Ba2SrCaAg (P4/mmm); ML-r2SCAN; bulk modulus K: 15.2 GPa
ordered In0.5Al0.5Sb (P-4m2), point defect H_{i}; an ML model of the study of a defect (r²SCAN, against HSE06's band edges) (remark: further charges may be stable); formation energy of the defect with the Fermi level at mid-gap, under growth conditions that favour it: 1.75 eV
Rh2Ge on Ge(110); ML-r2SCAN; areal energy density of the interface: 0.37 J/m2
trigonal Li2ZrF6(10-11)/tetragonal CuAlTe2(103) interface; ML-r²SCAN+rVV10 (remark: this method failed a lab check); work of interfacial separation: 0.42 J/m2
hexagonal Ti3SiC2(0001) contact to trigonal CaMg2As2(0001), fit 2; ML-r²SCAN+rVV10 with HSE06 band edges (remark: this method failed a lab check); Ec − EF at the interface: 0.18 eV
interface of Ba0.5Sr0.5Zr0.25Hf0.75O3 with Ba0.5Pb0.5SnO3, (001) orientation, at the in-plane lattice constant of KTaO3; an ML model of a dielectric-dependent hybrid+SOC (remark: this method failed a lab check); valence band offset of Ba0.5Sr0.5Zr0.25Hf0.75O3 with respect to Ba0.5Pb0.5SnO3: -0.52 eV
Ca5La3Pr6Mn3Pd (P1); ML-r2SCAN; E_form: -0.02 eV atom⁻¹
54.2TiO2·13Al2O3·22.6SiO2·10.2HfO2 glass; ML-r²SCAN+rVV10 (remark: a learned potential made the glass); elastic modulus: 114 GPa
Mn10Ge3Ga3 (Cm); ML-r2SCAN; shear modulus G: 50 GPa
Sr2Au4In3(100) surface (Cmce); ML-RPBE; adsorption energy of CO calculated with the RPBE functional: -0.32 eV
Y3Tc on amorphous HfO2; ML-r2SCAN (remark: a learned potential made the glass); unrelaxed interfacial separation energy per unit area: 3.46 J/m2
tribasic lead sulfate (Pb4O2(SO4)(OH)2); ML-HSE06; estimated band-gap energy: 4.11 eV
tetragonal InGaP2(112) [zincblende (110)]/monoclinic Hf2Te(100) interface; ML-r²SCAN+rVV10 (remark: this method failed a lab check); work of interfacial separation: 1.38 J/m2
Ag3Si5As6 (I-43m); ML-r²SCAN+rVV10 (remark: without LO-TO splitting); highest phonon wavenumber at q = 0 (without LO–TO splitting): 441 1/cm
VNi2Ga on Si(110), with segregated Cl; ML-r2SCAN; areal energy density of the interface: 0.02 J/m2
HfTiNi2Sn2 (Pm); ML-r2SCAN; effective hole mass: 1.07 m₀
TcCo2Sn4(001) surface (P4/mmm); ML-r2SCAN; electron work function: 4.36 eV
bilayer CuFeP2Se6; ML-r²SCAN+rVV10 (remark: this method failed a lab check); interlayer separation energy: 0.281 J/m2
51.8Ta2O5·23.7Bi2O3·24.6ZrO2 glass; ML-r²SCAN with HSE06's shift (remark: a learned potential made the glass; this method failed a lab check); estimated Tauc bandgap Eg: 4.28 eV
ordered K0.75Na2.25MnCr3O8 (P-1); ML-HSE06; estimated band-gap energy: 2.73 eV
amorphous Ge6Sb4Te90; ML-r²SCAN+rVV10 (remark: a learned potential made the glass); density (d): 5.70 g cm⁻³
66Ta2O5·34Bi2O3 glass; ML-r²SCAN+rVV10 (remark: a learned potential made the glass); energy of formation: -2.59 eV atom⁻¹
Si29Te71 glass; ML-r²SCAN+D3 (remark: a learned potential made the glass); ΔEf: 0.02 eV atom⁻¹
monoclinic MoO2(010)/cubic V(110) interface; ML-r²SCAN+rVV10 (remark: this method failed a lab check); work of interfacial separation: 4.44 J/m2